ML estimates for possibly hypothetical materials.

IrGa on InGaP2(001) by ML-DFT-r2SCAN → interface energy E_int 0.6 J/m^2
MgHgZn2Se4 in I-42m, H in an interstitial position (H_i) by an ML model of the study of a defect (r²SCAN+rVV10, against HSE06's band edges) (remark: further charges may be stable) → E_form (mid-gap Fermi level, growth conditions favoring the defect) 1.4 eV
NiCoV4O12 in P1 by ML-r²SCAN+U and HSE06 → static relative permittivity 9
Y3MnFe8Si5Ni6 in P63/mmc by ML-DFT-r2SCAN → plasma frequency 2.5 eV
amorphous Sr37Si35Al19Y9 oxide by ML-DFT-r2SCAN (remark: a learned potential made the glass) → predicted band gap including tail states 4.3 eV
ZnO(000-1)/Eu interface by ML-DFT-r2SCAN → interface energy E_int -5.6 J/m^2
Mg4Cu3Ni15Ge7 in Pnma, (121) facet by ML-DFT-r2SCAN → E_vac − EF 4.5 eV
PdRu2O6 in Immm by ML-DFT-HSE06 → predicted Eg 0.1 eV
C8H5F3N2O in P-1 by ML-DFT-HSE06 → predicted Eg 3.9 eV
Ga5SnIr2Ru3 in P2/m by ML-DFT-r2SCAN → bulk modulus B0 202 GPa
Rb2S (dirubidium sulfide) in P63/mmc, substitutional F on the S site (F_S) by ML-r²SCAN+rVV10 with HSE06 band edges (remark: further charges may be stable) → (-/0) acceptor level above the valence band 3.1 eV
F-43m ZnS(110) on an I-42d AgInSe2(101) substrate by ML-r²SCAN+rVV10 with HSE06 band edges → valence band offset Ev(film) − Ev(substrate) -0.8 eV